Surrogate-model predictions

With ML-predicted HSE06, we obtain for As on O's site next to Mg on Hf's site in monoclinic HfO2 in P21/c (remark: shallow levels aren't counted) a transition level above valence band (+3/+1) of 2.35 eV.